These calculated values have been blurred a little, so none is exact

According to approximate r2SCAN, the +1 state of Na(i) in HfO2 (monoclinic) has a long-range migration barrier (within the (-1 0 2) plane) of 2.12 eV. According to approximate HSE06, the +2 state of mobile interstitial Ca in GaN (P63mc) (wurtzite) has an energy barrier for diffusion (excluding formation) (within the (0 0 1) plane) of 0.81 eV.